Rough figures, taken from calculations and perturbed at random

compound	symmetry	case	functional	binding energy E_b (P_C⁺ + P_C⁺ → (P_C–P_C)²⁺, > 0 is attractive) [eV]
4H-carborundum	P63mc	P_C-P_C	approximate hybrid DFT (HSE06)	-0.37